| compound | space group | case | theory | remark | result |
|---|---|---|---|---|---|
| Al(111) on Nb2O5(100) (B-type pentoxide structure) | - | - | ML-r2SCAN+rVV10 with HSE06 band edges | - | electron barrier 0.34 eV |
| Cs6BrClF4 | P-3m1 | - | ML-r2SCAN+rVV10 | - | hole mass 6.2 m_e |
| BZO | P63/mmc | (10-10) face, from the bulk band edges | ML-HSE | - | ionization potential 5.13 eV |
| amorphous SiScTaOxNy (Si:Sc:Ta = 64:29:7, O:N = 80:20) | - | - | ML-r²SCAN | a learned potential made the glass | formation energy -2.70 eV/atom |
| Sc4Pd15Al | P4/mmm | - | ML-r²SCAN | - | plasma frequency 3.80 eV |
| Zn0.7In0.3O1.35/gallium nitride gate stack | - | - | ML-r2SCAN with hybrid band edges | a learned potential made the glass; this method failed a lab check | electron barrier -1.31 eV |
| F5 Ni1 Rb1 | P212121 | - | ML-r²SCAN | - | predicted band gap 1.69 eV |
| Pd8 Sb4 Y3 | Fm-3m | - | ML-r²SCAN | - | shear modulus 31.9 GPa |
| amorphous Ta64Mo24Al12 oxynitride with 57% N | - | - | ML-r2SCAN+rVV10 | a learned potential made the glass | density 7.82 g/cm³ |
| NaPt3Ge2 | P4mm | - | ML-r²SCAN | - | shear modulus 37.9 GPa |
| Ga1 La1 O6 Sn1 Sr1 | Pc | - | ML-r²SCAN | - | static dielectric constant 20.1 |
| Ca3Sn2O7 | Cmc21 | (100) surface, from the bulk band edges | ML-HSE | - | ionization potential 5.87 eV |